Estimates, from a fitted model

ML-estimated electron effective mass [m_e]:
Al4InGaSb4P2: 0.240
Tl3SbO3: 0.51
Cd1.15In1.6Sm0.1Sn0.15O4: 0.229
SbI: 0.221
Cd1.45Y1.1Si0.225Sn0.225O4: 0.403
P2S: 0.96
MgCr2Te4: 0.465